However they are worded, all statements below give machine-learned estimates of the named method's results, not calculations or measurements. Some random noise has been added.

In the case of an extra Na atom between lattice sites at the interface of Si3Ge(001) with an overlayer of amorphous HfO2 (remark: an idealized interface; a learned potential made the glass), the dopant segregation energy (best interface site relative to the semiconductor interior, negative if the interface is preferred) from surrogate r2SCAN is -3.3 eV.
In this work, the interfacial dopant segregation energy for one Ag atom in an interstitial position at the SiGe(001) face beneath a layer of YGa6 (relaxed from COD 1523759) (remark: an idealized interface) at the surrogate r2SCAN level is -1.67 eV.
As for substitutional N on the Si site at the interface of ScPt on Si(111) (remark: an idealized interface), the best-site segregation energy (interface minus semiconductor interior) with surrogate r2SCAN comes out at -0.9 eV.
Next is one B atom in place of a host Si atom at the interface of Si(001) with an overlayer of Li (bcc) (remark: an idealized interface), where surrogate r2SCAN puts the segregation energy at -1.1 eV.
For the Te-on-Si substitution at the boundary between Si(111) and a film of PtGe (remark: an idealized interface), surrogate r2SCAN gives the solute segregation energy (energy with the dopant at its preferred interface site less that with it in the semiconductor) as -1.47 eV.
What does surrogate r2SCAN give for the segregation energy per dopant atom of Cu at an interstitial site placed at the amorphous Zr0.9Y0.1O1.95-on-Si(001) interface (remark: an idealized interface; a learned potential made the glass)? -0.3 eV.
For reference, the surrogate r2SCAN solute segregation energy (energy with the dopant at its preferred interface site less that with it in the semiconductor) for an interface between ScIr (relaxed from COD 1537629) and Si(111) containing substitutional Zn on the Si site (remark: an idealized interface) is -1.8 eV.
The entry for the Os/Si(111) interface with substitutional As (remark: an idealized interface) records the surrogate r2SCAN segregation energy (dopant energy at the best interface site minus that inside the semiconductor) as -0.8 eV.
The dopant segregation energy obtained with surrogate r2SCAN for a single Sc interstitial in the interfacial region of YSi/SiGe(001) (remark: an idealized interface) is -2.1 eV.
For the segregation energy (energy change on moving the dopant from inside the semiconductor to its most stable interface site) of the Cl interstitial at the amorphous La0.6Al0.4O1.5/Ge(001) interface (remark: an idealized interface; a learned potential made the glass), surrogate r2SCAN yields -3.6 eV.
For the bulk-to-interface segregation energy of the S_Si substitutional defect at the buried interface of Ag3Sn-covered Si(001) (remark: an idealized interface), surrogate r2SCAN yields about -2.42 eV.
For the dopant segregation energy (best interface site relative to the semiconductor interior, negative if the interface is preferred) for a single Li interstitial located at the Si(001)/amorphous HfO2 boundary (remark: an idealized interface; a learned potential made the glass), the surrogate r2SCAN value is -1.97 eV.
In surrogate r2SCAN, the segregation energy (energy change on moving the dopant from inside the semiconductor to its most stable interface site) associated with an interstitial Cr atom at the interface between amorphous Hf2La2O7 and Si(001) (remark: an idealized interface; a learned potential made the glass) is about 0.37 eV.
For the solute segregation energy (energy with the dopant at its preferred interface site less that with it in the semiconductor) of an interface between Au and Si(111) containing Zn at an interstitial site (remark: an idealized interface), surrogate r2SCAN yields -2.7 eV.
